Approximate values from a learned model (not simulated directly)

NbAuB in Cmcm by ML-r2SCAN -> volume-specific absorption cross-section σ_abs/V of a small sphere in H₂O (700–1350 nm) 4.90 μm²/μm³
CaTaMn3VIr2 in Immm by ML-r2SCAN -> volume-specific absorption cross-section σ_abs/V of a small sphere in H₂O (700–1350 nm) 4.37 μm²/μm³
Sb2La2Sn in Immm by ML-r2SCAN -> volume-specific absorption cross-section σ_abs/V of a small sphere in H₂O (700–1350 nm) 5.96 μm²/μm³
ScPd5Si in P4/mmm by ML-r2SCAN -> volume-specific absorption cross-section σ_abs/V of a small sphere in H₂O (700–1350 nm) 3.06 μm²/μm³
HfOs2Si2 in I4/mmm by ML-r2SCAN -> volume-specific absorption cross-section σ_abs/V of a small sphere in H₂O (700–1350 nm) 8.31 μm²/μm³
SrMg12 in I4/mmm by ML-r2SCAN -> volume-specific absorption cross-section σ_abs/V of a small sphere in H₂O (700–1350 nm) 1.98 μm²/μm³
Gd3Al2GaPd3 in C2221 by ML-r2SCAN -> volume-specific absorption cross-section σ_abs/V of a small sphere in H₂O (700–1350 nm) 5.64 μm²/μm³
Hf2Ta4V18Ga5Pd3 in Pm-3 by ML-r2SCAN -> volume-specific absorption cross-section σ_abs/V of a small sphere in H₂O (700–1350 nm) 3.55 μm²/μm³
RbMo3Se3 in P63/m by ML-r²SCAN+rVV10 -> volume-specific absorption cross-section σ_abs/V of a small sphere in H₂O (700–1350 nm) 1.03 μm²/μm³
SrRhSi in Cmce by ML-r2SCAN -> volume-specific absorption cross-section σ_abs/V of a small sphere in H₂O (700–1350 nm) 6.90 μm²/μm³
BaNi7Se16N16 in P-4m2 by ML-r²SCAN+rVV10 -> volume-specific absorption cross-section σ_abs/V of a small sphere in H₂O (700–1350 nm) 7.31 μm²/μm³
Sc5Al6Ga3Fe2 in Cmcm by ML-r2SCAN -> volume-specific absorption cross-section σ_abs/V of a small sphere in H₂O (700–1350 nm) 4.68 μm²/μm³
Zr6TiAs2 in P-62m by ML-r2SCAN -> volume-specific absorption cross-section σ_abs/V of a small sphere in H₂O (700–1350 nm) 3.59 μm²/μm³
Rh2CuGe4 in R-3m by ML-r2SCAN -> volume-specific absorption cross-section σ_abs/V of a small sphere in H₂O (700–1350 nm) 4.69 μm²/μm³
RbZn8Ge2PdAu5 in C2/m by ML-r2SCAN -> volume-specific absorption cross-section σ_abs/V of a small sphere in H₂O (700–1350 nm) 3.56 μm²/μm³
BaIr2In9 in P6/mmm by ML-r2SCAN -> volume-specific absorption cross-section σ_abs/V of a small sphere in H₂O (700–1350 nm) 2.64 μm²/μm³
As2AgB in Cmcm by ML-r2SCAN -> volume-specific absorption cross-section σ_abs/V of a small sphere in H₂O (700–1350 nm) 5.37 μm²/μm³
SrNi2SnSb in P21/m by ML-r2SCAN -> volume-specific absorption cross-section σ_abs/V of a small sphere in H₂O (700–1350 nm) 7.44 μm²/μm³
ScGa2Al in Cmcm by ML-r2SCAN -> volume-specific absorption cross-section σ_abs/V of a small sphere in H₂O (700–1350 nm) 3.53 μm²/μm³
La4CuZn in P4/mmm by ML-r2SCAN -> volume-specific absorption cross-section σ_abs/V of a small sphere in H₂O (700–1350 nm) 4.68 μm²/μm³
La3C7 in Cmmm by ML-r2SCAN -> volume-specific absorption cross-section σ_abs/V of a small sphere in H₂O (700–1350 nm) 8.21 μm²/μm³
Sr2Ni5Sc4 in R-3m by ML-r2SCAN -> volume-specific absorption cross-section σ_abs/V of a small sphere in H₂O (700–1350 nm) 6.76 μm²/μm³
MgMn2Se4 in Fd-3m by ML-r2SCAN -> volume-specific absorption cross-section σ_abs/V of a small sphere in H₂O (700–1350 nm) 14.4 μm²/μm³
Ac4GeSe3 in I4/mmm by ML-r2SCAN -> volume-specific absorption cross-section σ_abs/V of a small sphere in H₂O (700–1350 nm) 18.0 μm²/μm³
Ni4SnAl5 in P4/mmm by ML-r2SCAN -> volume-specific absorption cross-section σ_abs/V of a small sphere in H₂O (700–1350 nm) 4.93 μm²/μm³
MgInGe in Amm2 by ML-r2SCAN -> volume-specific absorption cross-section σ_abs/V of a small sphere in H₂O (700–1350 nm) 2.69 μm²/μm³
Pd2Ga2Sn in P4/mbm by ML-r2SCAN -> volume-specific absorption cross-section σ_abs/V of a small sphere in H₂O (700–1350 nm) 3.17 μm²/μm³
CaMg7Ag5 in Imm2 by ML-r2SCAN -> volume-specific absorption cross-section σ_abs/V of a small sphere in H₂O (700–1350 nm) 1.56 μm²/μm³
Mn4SbIr2Au16 in P63mc by ML-r2SCAN -> volume-specific absorption cross-section σ_abs/V of a small sphere in H₂O (700–1350 nm) 4.30 μm²/μm³
Sm2Mn3Cu9P7 in P-4m2 by ML-r²SCAN+rVV10 -> volume-specific absorption cross-section σ_abs/V of a small sphere in H₂O (700–1350 nm) 3.40 μm²/μm³
CaAu2V2 in P1 by ML-r2SCAN -> volume-specific absorption cross-section σ_abs/V of a small sphere in H₂O (700–1350 nm) 5.05 μm²/μm³
Ca3CePt4 in Pm by ML-r2SCAN -> volume-specific absorption cross-section σ_abs/V of a small sphere in H₂O (700–1350 nm) 6.12 μm²/μm³